Surrogate-model predictions

formula, theory, remark, work of separation [J/m²]
BaMoO3(100) [Pm-3m] grown on NbRu(101) [P4/mmm], ML-r2SCAN+rVV10, -, 3.2
PtCoO2(11-20) [R-3m] grown on Be(0001) [P6_3/mmc], ML-r2SCAN+rVV10, -, 3.08
FePt(101) [P4/mmm] grown on HoNiSb(110) [F-43m], ML-r2SCAN+rVV10, this method failed a lab check: work of separation, 2.68
LiPd(10-10) [P-6m2] grown on CdSiAs2(110) [I-42d], ML-r2SCAN+rVV10, this method failed a lab check: work of separation, 1.98
Zr5Ge3(10-10) [P6_3/mcm] grown on Si(111) [Fd-3m], ML-r2SCAN+rVV10, this method failed a lab check: work of separation, 3.46
ZnO(10-10) [P6_3mc] grown on Li2Te(111) [Fm-3m], ML-r2SCAN+rVV10, -, 1.01
Pm-3m HoHg(111) on Fm-3m PbSe(100), ML-r2SCAN+rVV10, this method failed a lab check: work of separation, 1.84
MnPt(110) [P4/mmm] grown on GaGeTe(0001) [R-3m], ML-r2SCAN+rVV10, this method failed a lab check: work of separation, 0.88
Pnma SrRuO3(010) on P6/mmm NbAu2(11-20), ML-r2SCAN+rVV10, -, 3.08
Ni3Sn4(100) [C2/m] grown on MgAl2O4(100) [Fd-3m], ML-r2SCAN+rVV10, this method failed a lab check: work of separation, 1.42
WC(10-10) [P-6m2] grown on PtCoO2(0001) [R-3m], ML-r2SCAN+rVV10, -, 5.85
YCuS2(001) [Pnma] grown on RbErO2(10-14) [R-3m], ML-r2SCAN+rVV10, -, 0.68
FeB(001) [Pnma] grown on Fe(111) [Im-3m], ML-r2SCAN+rVV10, -, 3.78
Hf(0001) [P6_3/mmc] grown on Mg2PN3(100) [Cmc2_1], ML-r2SCAN+rVV10, this method failed a lab check: work of separation, 1.98
R-3c Ni3C(01-12) on Fm-3m SrCl2(110), ML-r2SCAN+rVV10, this method failed a lab check: work of separation, 0.92
interface between Au(111) and YB-terminated aluminium diboride-structured YB2(11−21), ML-r2SCAN+rVV10, "this method has passed no lab check, and failed one on pairs that react", 2.48
CoSi(100) [P2_13] grown on Ca(100) [Fm-3m], ML-r2SCAN+rVV10, -, 2.25
HoRh(111) [Pm-3m] grown on NdS(100) [Fm-3m], ML-r2SCAN+rVV10, -, 1.98
Pm-3m BaMoO3(110) on P6/mmm MgB2(10-10), ML-r2SCAN+rVV10, -, 2.21
NdGa2(0001) [P6/mmm] grown on Sb2Te2Se(0001) [R-3m], ML-r2SCAN+rVV10, this method failed a lab check: work of separation, 1.78
CoSi2(110) [Fm-3m] grown on In2O3(110) [Ia-3], ML-r2SCAN+rVV10, this method failed a lab check: work of separation, 2.36
Pm-3n Mo3Ge(110) on Pnma TiSi(001), ML-r2SCAN+rVV10, -, 4.05
C2/m Pt3Si(110) on Pm-3m RuAl(111), ML-r2SCAN+rVV10, -, 4.37
Mg3Sb2(10-11) [P-3m1] grown on Mg2Sn(111) [Fm-3m], ML-r2SCAN+rVV10, -, 0.93
Nb(110) [Im-3m] grown on Cu3Au(111) [Pm-3m], ML-r2SCAN+rVV10, -, 3.71
LaNi2(100) [Fd-3m] grown on TiSi(110) [Pnma], ML-r2SCAN+rVV10, -, 3.08
P63/mmc Nb2GaC(0001) on Cmcm SrSn(001), ML-r2SCAN+rVV10, -, 2.06
R-3m Ti5Al2C3(0001) on F-43m ZnS(110), ML-r2SCAN+rVV10, this method failed a lab check: work of separation, 2.95
CdAs2O6(10-11) [P-31m] grown on BaZnOS(110) [Cmcm], ML-r2SCAN+rVV10, -, 1.02
MgSiAs2(101) [I-42d] grown on AgIn5Se8(001) [P-42m], ML-r2SCAN+rVV10, -, 0.73
PtTe2(0001) [P-3m1] grown on BaNbO3(110) [Pm-3m], ML-r2SCAN+rVV10, -, 0.61
Ti2InN(10-10) [P6_3/mmc] grown on Na(110) [Im-3m], ML-r2SCAN+rVV10, -, 0.8